SnV$_{2}$Ta in P4$_{2}$/mmc / ML-r²SCAN / average imaginary part of the interband relative permittivity (800–2500 nm): 38.8
Zr$_{5}$Hf$_{10}$O$_{3}$ in Cmcm / ML-r²SCAN / reflectance (λ = 450 nm): 52.7 %